| compound | space group | method | electronic permittivity |
|---|---|---|---|
| orthorhombic GdGe3SF13 | Pnma, orthorhombic | ML-DFT-HSE06 | 2.18 |
| V<sub>2</sub>Mn<sub>2</sub>SrF<sub>10</sub> | No. 63 | ML-r2SCAN+U and HSE06 | 2.32 |
| Ca<sub>4</sub>SrO<sub>5</sub> | No. 166 | ML-r2SCANh | 3.40 |
| Ca<sub>5</sub>Te<sub>4</sub>S | No. 71 | ML-DFT-HSE06 | 5.56 |
| InCrTi<sub>5</sub>O<sub>13</sub> | No. 166 | ML-DFT-HSE06 | 5.32 |
| NiCr2ReO6 | R-3 | ML-DFT-HSE06 | 5.72 |
| BaSi<sub>4</sub>O<sub>9</sub> | No. 40 | ML-r2SCANh | 2.62 |
| Sr2PdO3 | Immm | ML-DFT-HSE06 | 4.45 |